Properties predicted by machine learning for possibly hypothetical materials.

| Formula | Space group | Case | Method | Remark | Result |
|---|---|---|---|---|---|
| AgScS2 | R-3m | Ag vacancy, in the growth that favours it most | ML-r2SCAN with HSE06 band edges | further charges may be stable | energy of formation for net charge 0 with the electron chemical potential at the VBM 1.1 eV |
| eta-W3Mn3C | - | - | ML-r2SCAN | - | reflectance at a wavelength of 450 nm 54 % |
| Mg8Al3In12Fe | R3m | - | ML-r2SCAN | - | resistivity × MFP, worst axis 24 ×10⁻¹⁶ Ω m² |
| Na4Au2BiSb | Amm2 | - | ML-r2SCAN+SOC | - | SOC-induced spin-splitting parameter α (conduction band) 0.409 eV Å |
| Nb9S5 | Aem2 | - | ML-r2SCAN | - | density of states at the Fermi energy 0.43 per eV per atom |
| BaMgOS | Cmcm | neutral S vacancy (VS), S-rich conditions | ML-r2SCAN | - | net moment change 0.0 μB |
| NiGeO3 | R-3 | - | ML-r2SCAN+U | - | universal anisotropy 0.17 |
| HoMg (100) grown on tantalum (110) | - | - | ML-r2SCAN+rVV10 | - | junction contact potential -1.9 eV |